Estimated by a model fitted to DFT

Within surrogate r²SCAN+rVV10, RuB₂ (110) [Pmmn] grown on MnPt (001) [P4/mmm] is found to have a work of interfacial separation of 3.89 J/m^2. Pt3Sn(111) on Zr-ended ZrB2(0001) (aluminium diboride structure) was studied in surrogate r²SCAN+rVV10 (remark: this method has passed no lab check, and failed one on pairs that react), where its work of separation (WoS) equals 4.86 J/m^2.